Surrogate-model predictions

He migration by the interstitial mechanism in Pt in Fm-3m (fcc) was studied in ML-predicted DFT-r2SCAN, where its migration barrier equals 0.55 eV.
Ag(i) diffusion in AlN (aluminum nitride) (q=0) was studied in ML-estimated DFT-HSE06, where its migration barrier equals 0.46 eV.
Within surrogate DFT-r2SCAN, B(i) diffusion in Y2O3 (yttria) in No. 206 (bixbyite, q=-1) is found to have a migration barrier of 1.85 eV.
Mo(i) diffusion in HfSiO4 (hafnium silicate) in No. 141 (zircon-type, q=+1) was studied in ML-DFT-HSE06, where its migration barrier equals 0.81 eV.
Within estimated DFT-r2SCAN, H(i) diffusion in MoS2 (molybdenum disulphide) in No. 194 (bulk 2H, q=-1) is found to have a migration barrier of 0.64 eV.
Mn migration by the vacancy mechanism in MgO in Fm-3m (rock-salt, on Mg's site, paired with a vacancy of Mg, charge -2) was studied in ML-DFT-r2SCAN, where its migration barrier equals 2.06 eV.
Within ML-predicted DFT-r2SCAN, Te migration by the vacancy mechanism in TiO2 in I41/amd (anatase, on O's site, paired with a vacancy of O, charge +2) is found to have a migration barrier of 2.42 eV.
Within surrogate DFT-r2SCAN, Vac(Au)-mediated Mo(Au) diffusion in Au (gold) is found to have a migration barrier of 1.04 eV.
B(i) diffusion in Cu2O (copper(I) oxide) in No. 224 (cuprite, q=+1) was studied in ML-DFT-r2SCAN, where its migration barrier equals 0.98 eV.
Within ML-estimated DFT-HSE06, Cr migration by the interstitial mechanism in BAs in F-43m (zinc-blende, charge 0) is found to have a migration barrier of 2.29 eV.
Nb(i) diffusion in ZnTe (zinc telluride) (q=0) was studied in ML-estimated DFT-r2SCAN, where its migration barrier equals 1.27 eV.
Mo(i) diffusion in ZrO2 (zirconium dioxide) in No. 14 (monoclinic, q=+6) was studied in surrogate DFT-HSE06, where its migration barrier equals 2.2 eV.
Within ML-DFT-r2SCAN, Cr(i) diffusion in Si (silicon) (q=+3) is found to have a migration barrier of 1.27 eV.
Within ML-estimated DFT-r2SCAN, Si(i) diffusion in Ge (germanium) (q=+1) is found to have a migration barrier of 0.62 eV.
Hf(i) diffusion in SiC (silicon carbide) in No. 186 (4H, q=+1) was studied in ML-estimated DFT-r2SCAN, where its migration barrier equals 2.13 eV.
Within surrogate DFT-r2SCAN, Ga(i) diffusion in Si2N2O (disilicon dinitride oxide) in No. 36 (orthorhombic, q=-1) is found to have a migration barrier of 0.71 eV.